Neither calculated nor measured, every value below is a machine-learned model's estimate of what the named method would find. Some random noise has been added.

The interfacial work of separation (both surfaces relaxed, impurity retained by the one that binds it more strongly) that ML-predicted r²SCAN+rVV10 assigns to aluminum(111) on lithium oxide (111) (antifluorite type) with 4.8e14 atoms/cm² of H where the two meet (remark: this method failed a lab check: a work of adhesion's change between two substrates) is about 0.6 J m⁻².
We report the ML-predicted r2SCAN meta-GGA relaxed work of adhesion for indium(101) in contact with titanium disilicide (010) (C54 structure) across an interface containing H at an areal density of 3.7 nm^-2 (remark: not checked against measurements) as 1.25 J m⁻².
The table lists the ML-predicted r²SCAN+rVV10 relaxed interfacial work of separation for nickel(001) on ruthenium dioxide (110) (rutile type) with Cl at a dose of 7.7e14 cm^-2 where the two meet (remark: this method has passed no lab check, and failed one on pairs that react) as 0.6 J m⁻².
We consider strontium fluoride (110) (fluorite type) coated with iridium(111), with Cl at a coverage of 0.60 ML at the boundary (remark: not checked against measurements), for which the ML-predicted r2SCAN meta-GGA separation energy per unit area (after relaxation, impurity kept on the side that minimizes the energy) is about 0.2 J m⁻².
At the ML-predicted r2SCAN meta-GGA level, the relaxed work of separation (cost per unit area of detaching the film, with the impurity on the more favourable face) for chromium(110) deposited over 9.8e14 atoms/cm² of H on tantalum nitride (110) (rock salt structure) (remark: not checked against measurements) is 3.03 J m⁻².
For the Al3Sc(111)/aluminum fluoride (01-12) (rhombohedral trifluoride type) boundary decorated with 9.7 atoms/nm² of B (remark: this method failed a lab check: a work of adhesion's change between two substrates), we find the ML-predicted r²SCAN+rVV10 work of separation to be about 0.5 J m⁻².
Checked the ML-predicted r²SCAN+rVV10 work of separation for zirconia(100) (polar orthorhombic hafnia structure) coated with nickel(001), with 1.4e15 Cr atoms per square centimetre at the boundary (remark: this method failed a lab check: a work of adhesion's change between two substrates) and got about 3.2 J m⁻².
In ML-predicted r²SCAN+rVV10, the relaxed interfacial work of separation associated with cobalt aluminide (110) on molybdenum diboride (10-14) (rhombohedral molybdenum diboride type) with 12.8 atoms of P per square nanometre where the two meet (remark: this method has passed no lab check, and failed one on pairs that react) is 1.79 J m⁻².
In the ML-predicted r2SCAN meta-GGA description of a layer of indium(101) on a substrate of niobium monoboride (010) (CrB type) with 0.92 ML of F sandwiched between them (remark: not checked against measurements), the relaxed adhesion energy (work per area to split the interface, minimized over which surface keeps the impurity) is about 0.7 J m⁻².
Our ML-predicted r²SCAN+rVV10 estimate of the work of separation after relaxation for the ruthenium(0001)/hafnium oxide (001) (tetragonal zirconia structure) interface after the addition of an amount of N equivalent to 1/2 ML (remark: this method failed a lab check: a work of adhesion's change between two substrates) is 1.5 J m⁻².
For gold(001) on sodium chloride (001) (rock salt type) with 2.6 atoms of O per square nanometre trapped beneath the film (remark: not checked against measurements), ML-predicted r2SCAN meta-GGA gives the relaxed adhesion energy (work per area to split the interface, minimized over which surface keeps the impurity) as 0.29 J m⁻².
